ML estimates for possibly hypothetical materials (not calculations):

We ran ML-r²SCAN with HSE06's shift on amorphous P$_{14}$Te$_{71}$S$_{15}$ (remark: a learned potential made the glass; this method failed a lab check) and found that its estimated Tauc band gap is 0.57 eV.
We ran ML-r²SCAN with HSE06's shift on amorphous Al$_{0.45}$Zr$_{0.3}$La$_{0.25}$O$_{1.023}$N$_{0.418}$ (remark: a learned potential made the glass; this method failed a lab check) and found that its estimated Tauc band gap is 3.81 eV.